compound, theory, remark, electron injection barrier [eV]
Ca5Sb3 on 3C-SiC(001), ML-r2SCAN with HSE06 band edges, this method failed a lab check, 0.39
Nb₃Pt on AlN (0001), ML-r2SCAN with HSE06 band edges, this method failed a lab check, 2.67
Pd₂Ga on BeTe (001), ML-r2SCAN with HSE06 band edges, this method failed a lab check, 1.97
MgRh on SiGe (110), ML-r2SCAN with HSE06 band edges, this method failed a lab check, 0.74
ZrAl₃ on In₂AsP (001), ML-r2SCAN with HSE06 band edges, this method failed a lab check, -0.14
NbZn₃ on diamond (100), ML-r2SCAN with HSE06 band edges, this method failed a lab check, 4.18
ScSn2 on Si(001), ML-r2SCAN with HSE06 band edges, this method failed a lab check, 0.08
VCoSi on CdTe (110), ML-r2SCAN with HSE06 band edges, this method failed a lab check, 0.02
ScP on c-BN(110), ML-r2SCAN with HSE06 band edges, this method failed a lab check, 3.02
Nb on SiGe (110), ML-r2SCAN with HSE06 band edges, this method failed a lab check, 0.59
"V₂C on Si (100), with W segregated at the interface", ML-r2SCAN with HSE06 band edges, this method failed a lab check, 0.47
NbRh₃ on AlSb (001), ML-r2SCAN with HSE06 band edges, this method failed a lab check, 1.09
W₂B on β-Ga₂O₃ (010), ML-r2SCAN with HSE06 band edges, this method failed a lab check, 0.43
Ni₃Si on diamond (110), ML-r2SCAN with HSE06 band edges, this method failed a lab check, 4.37
Y₂Au on InP (110), ML-r2SCAN with HSE06 band edges, this method failed a lab check, 0.15
NbRh on GaSb (110), ML-r2SCAN with HSE06 band edges, this method failed a lab check, 0.35